Estimates, from a fitted model

# ML-estimated effective mass [m0]; ML-estimated heat of formation [eV atom⁻¹]; ML-estimated shear modulus [GPa]; ML-estimated melting point [K]; ML-estimated Debye characteristic temperature [K]
Ge0.93Sn0.07: 0.055 -0.01 45 900 340
TlYS2: 0.98 -1.69 27 1578 230
Bi1.84La0.16Te3: 0.189 -0.28 19 929 160
LiBiSe2: 0.194 -0.73 21 1120 200
La4Er2NiS10: 3.42 -2.19 34 1743 290
BiTeBr0.99Cl0.01: 0.167 -0.44 11 787 140
Sr18Sm2Te15S6: 0.50 -2.03 24 1850 220
Pb0.59Sn0.41Se: 0.056 -0.47 27 1200 180
Na2In9AgTe9As4: 0.119 -0.43 14 998 170
TbTeBr: 0.78 -1.82 15 1477 160
Sr0.99La0.01SnO3: 0.378 -2.61 90 2205 500
PrTeCl: 0.368 -2.12 29 1527 230
Bi3SbS3: 0.177 -0.28 18 925 170
Cd1.45In0.99Sc0.11Sn0.45O4: 0.211 -1.75 53 1715 370
Zn2Ge: 0.140 -0.04 36 789 320
KCdSb: 0.093 -0.46 14 1027 180